| crystal | space group | case | method | remark | result |
|---|---|---|---|---|---|
| film of layered LiNbO₂(0001) on tetragonal Mo₅Si₃(110) | - | - | ML-r2SCAN+rVV10 | this method failed a lab check | work of separation 1.45 J/m^2 |
| (110)-oriented As1 Bi4 Y5 surface | I4/mmm | - | an ML model of the study of adsorption in HSE06+D4 (starting from r2SCAN's structures) | - | O adsorption energy (HSE06+D4) -0.75 eV |
| (10-12)-oriented Ca1 Co2 P2 surface | P-3m1 | - | ML-BEEF-vdW, on RPBE's structures | - | H adsorption energy (BEEF-vdW) -0.16 eV |
| Ge3 Zr5 | Pnma | - | ML-r2SCAN | without LO-TO splitting | maximum zone-center phonon frequency (no LO-TO splitting) 273 cm^-1 |
| a-(Ga₂O₃)₀.₁₅₆(SiO₂)₀.₂₈₉(HfO₂)₀.₂₇₇(WO₃)₀.₂₇₇ | - | - | ML-r2SCAN+rVV10 | a learned potential made the glass | mass per unit volume 5.31 g/cm^3 |
| crystalline W3Ta on amorphous ZrO2 | - | - | ML-r2SCAN | a learned potential made the glass | unrelaxed work of adhesion 3.49 J/m^2 |
| CaNb deposited on amorphous Al₂O₃, with 7 O/nm² at the interface | - | - | ML-r2SCAN | a learned potential made the glass | unrelaxed work of adhesion 2.36 J/m^2 |
| Na1 Rb1 S4 W1 | P2₁/m | - | ML-r2SCAN+rVV10 | - | effective hole mass 1.47 m_0 |
| MnIn8FeIr6 | C2 | (201) surface | ML-r2SCAN | - | surface energy σ 1.27 J/m^2 |
| CaC₈O₁₁(OH)₄ | P-1 | - | ML-r2SCAN | - | B0 25.2 GPa |
| a-(SiO₂)₀.₆₆(ZrO₂)₀.₃₄ | - | - | ML-r2SCAN with HSE06's shift | a learned potential made the glass; this method failed a lab check | estimated Tauc gap 5.81 eV |
| Al2 Be1 O6 Si1 | Pnma | - | ML-r2SCAN+rVV10 | - | B0 222 GPa |
| B2 Ge1 Rh5 Zn2 | P4/mbm | - | ML-r2SCAN | - | G 89 GPa |
| a-Al₄₃Te₁₀Se₁₄S₃₃ (at.%) | - | - | ML-r2SCAN+rVV10 | a learned potential made the glass | formation energy -0.89 eV/atom |
| Ru | Im-3m | dilute Mg dopant | ML-r2SCAN | - | dissolution energy from the elemental solute 0.38 eV |
| film of NaCl-type NdS(100) on trigonal MgBr₂(0001) | - | - | ML-r2SCAN+rVV10 | this method failed a lab check | work of separation 0.27 J/m^2 |
| (33-1)-oriented Ca3 Ga13 O4 S21 V1 surface | Cc | from the bulk band edges | ML-r2SCAN | - | valence band maximum below the vacuum level 6.36 eV |
| Cl1 Fe1 Mn9 O52 Ti15 W1 | P4/nmm | - | ML-r2SCAN | - | effective hole mass 7.5 m_0 |
| Ge1 O8 Se2 | C2/c | - | ML-r2SCAN+rVV10 | - | G 14.4 GPa |
| Ba2 P2 S6 | P2₁/c | substitutional Cu impurity at the S site (CuS) | ML-r2SCAN+rVV10 with HSE06 band edges | further charges may be stable | ε(+/0) − Ev 1.77 eV |
| CdLuAgTe3 | Cmcm | - | an ML model of an optimally tuned hybrid with spin-orbit coupling | - | estimated VBM–CBM gap 1.63 eV |
| Dy6Zn23 | Fm-3m | - | ML-r2SCAN | - | bare plasma frequency ωpl 3.09 eV |
| a-Ga₁₀Sb₈Se₈₂ (at.%) | - | - | ML-r2SCAN+D3 | a learned potential made the glass | estimated band gap excluding tail states 1.22 eV |
| Fr2ThO3 | C2/m | - | ML-r2SCAN | - | estimated VBM–CBM gap 3.13 eV |